According to ML-r2SCAN, a crystalline TaMg/amorphous HfO2 gate stack, with 7 interfacial O atoms per nm² (remark: a learned potential made the glass) has an ideal work of separation with unrelaxed surfaces of 3.0 J m⁻².

According to ML-r²SCAN+U, IrRhW3O12 (R-3c, #167) has a rigidity modulus of 32 GPa.

At the ML-r²SCAN+rVV10 with HSE06 band edges level, the Cu(111)–Hf-terminated SrHfO3(101) (orthorhombic perovskite type) interface shows a Φ_Bn of 2.7 eV.

According to ML-r²SCAN+U, Lu2W2O7 (Cmcm, #63) has a heat of formation of -2.9 eV per atom.

At the ML-r²SCAN with hybrid band edges level, amorphous Al0.5Ge0.5O1.27N0.32 on 4H-SiC (remark: a learned potential made the glass; this method failed a lab check) shows a CBO (Al0.5Ge0.5O1.27N0.32 relative to 4H-SiC) of 0.1 eV.

At the ML-r2SCAN level, As dissolved in Cu at 550 K shows a Gibbs energy of GB segregation of -0.6 eV.

At the ML model of a learned potential level, amorphous Ge26Te12Ga8Se54 shows a volumetric mass density of 4.5 g/cm3.

At the ML-r²SCAN+rVV10 with HSE06 band edges level, monolayer WSe2 on TiSe2 (remark: this method failed a lab check) shows a Φ_Bn of 1.8 eV.

According to ML-r²SCAN with HSE06's shift, a-Se-As-Si (30 at.% As and 14 at.% Si, balance Se) (remark: a learned potential made the glass; this method failed a lab check) has a predicted Tauc gap energy E_T of 1.8 eV.

At the ML-r²SCAN with HSE06's shift level, a-Al-B-Ti-O (cation ratio Al:B:Ti = 67:23:10) (remark: a learned potential made the glass; this method failed a lab check) shows a predicted Tauc gap energy E_T of 4.3 eV.

According to ML-r2SCAN, a Ga3In/amorphous SiO2 gate stack (remark: a learned potential made the glass) has an ideal work of separation with unrelaxed surfaces of 0.1 J m⁻².

At the ML-r²SCAN+rVV10 level, a-Hf18.2Ba15.8Si6.5O48.2N11.3 (remark: a learned potential made the glass) shows a volumetric mass density of 6.6 g/cm3.

At the ML-r2SCAN level, the TaMgBi2 (112) surface (I-4m2, #119) shows a WF of 4.1 eV.

According to ML-HSE06, P(S) in KTbS2 (R-3m, #166) (remark: further charges may be stable; 4f levels left out) has a trap level E_t − E_v (+/0) of 0.9 eV.

At the ML-r2SCAN level, Gd3Si5 on CdZnTe2(001) shows an interfacial energy of -0.1 J m⁻².

According to ML-HSE06, C15H13ClN2Se (P-1) has a predicted E_g of 3.3 eV.

According to ML-r²SCAN+rVV10 with HSE06 band edges, V(La) in La3Ag3Bi4 (I-43d, #220) (remark: further charges may be stable) has a trap level E_t − E_v (0/-) of 0.0 eV.

At the ML-HSE06 level, V(C) in C5H12BrNO (P2_1/m, #11) (remark: further charges may be stable) shows a trap level E_t − E_v (0/-) of 4.5 eV.

According to ML-r²SCAN on a learned potential's paths, H hopping between interstitial positions in C8H9ClN4O (P-1, #2) (ion charge: 1, path: the easiest) has a barrier height for migration of 0.5 eV.

At the ML-r²SCAN+rVV10 level, the CrCd4Ga7Sn4As16 (100) surface (I-4, #82) shows a surface energy γ of 0.8 J m⁻².

At the ML-r2SCAN level, amorphous SiO2/HfO2 with a mixed-oxide dipole layer (50% La, 50% Li) (remark: a learned potential made the glass; this method failed a lab check; the HfO2 is largely crystalline) shows a ΔV_th of -0.79 V.

According to ML-DD-RSH-CAM, Mg(Nd) in Nd3Ga5O12 garnet (remark: further charges may be stable; 4f levels left out) has a trap level E_t − E_v (+/0) of 1.2 eV.

At the ML model of the study of adsorption in HSE06 (starting from r²SCAN+rVV10's structures) level, the AgAlSnS4 (102) surface (I-4, #82) shows a HSE06 ΔE_ads(S) of 0.3 eV.

At the ML-r²SCAN+rVV10 level, a Pm-3m BaZrO3(110)/Fd-3m ZnAl2S4(110) stack (remark: this method failed a lab check) shows a W_sep of 1.2 J m⁻².